Compound; Space group; Theory; e⁻ polaron binding energy [meV]
Ac2MgO4; Cmce; ML-r2SCAN; 150
Hf3SnO8; Pmmm; ML-r2SCAN; 140
LuSCl; Pmmn; ML-r²SCAN+rVV10 and r²SCAN; 74
BaAl2GeSe6; P1; ML-r²SCAN+rVV10 and r²SCAN; 57
BaCrIO6; P312; ML-r2SCAN; 145
gadolinium aluminum garnet (GdAG); -; ML-r2SCAN; 283
SrSe; Fm-3m; ML-r²SCAN+rVV10 and r²SCAN; 44
Er2H4S2ClO2F; I4mm; ML-r²SCAN+rVV10 and r²SCAN; 125